# Output of a DFT surrogate for real and hypothetical materials (not first-principles results)

At the ML-r2SCAN level, amorphous Al42B25Ta21Zr12 oxide (remark: a learned potential made the glass) shows an εs of 10.4.